Learned estimates of DFT results for materials that may not exist (not simulated directly):

We ran ML-DFT-HSE06 on InGa2AlO6 (Pna21) and found that its predicted band gap is 4.2 eV.
When Li on Cd's site in CdSnSbP (Cc) is calculated with ML-DFT-HSE06 (remark: further charges may be stable), the transition level above valence band (0/-1) is 0.0 eV.
When Ge and Cr on each other's sites in rhombohedral GeCrTe3 (R-3, #148) (charge: 0) is calculated with ML-r²SCAN+rVV10, the energy to exchange two nearby atoms is 1.9 eV.
When amorphous cobalt-molybdenum-boron (38 at.% Co, 6 at.% Mo and 56 at.% B) is calculated with ML-DFT-r2SCAN (remark: a learned potential made the glass), the density is 7.2 g/cm³.
We ran ML-r²SCAN+rVV10 with HSE06 band edges on GST124(0001) [R-3m] covered by PdCu3(110) [Pm-3m] (remark: this method failed a lab check) and found that its electron barrier is 0.0 eV.
When tetragonal CdCuSiPSe2 (I-42d, #122) is calculated with ML-DFT-HSE06, the predicted band gap is 1.7 eV.
We ran ML-DFT-r2SCAN on GaNiGeBiS2O12 (P-1) and found that its electron effective mass is 3 m_e.
When Zn0.1875Mg0.8125Se0.6875Te0.3125/MgSe on Hg0.6875Zn0.3125Se(001) is calculated with ML-HSE06 + SOC (remark: this method failed a lab check), the hole barrier from the first layer into the second is 0.8 eV.